Machine-learning estimates, not calculations

Crystal	Method	Remark	Work per unit area to separate the interface into two free surfaces [J/m2]
Cmcm CrB(111) on R-3m PdCoO2(01-12)	ML-estimated r2SCAN+rVV10	-	2.78
trigonal Tm2O2S(01-11)/cubic LiCl(100) interface	ML-estimated r2SCAN+rVV10	-	0.63
hexagonal WB2(0001)/rhombohedral CaSnF6(01-12) interface	ML-estimated r2SCAN+rVV10	this method failed a lab check: work of separation	2.12
R-3m RbSmO2(10-14) on Fd-3m Si(110)	ML-estimated r2SCAN+rVV10	-	1.01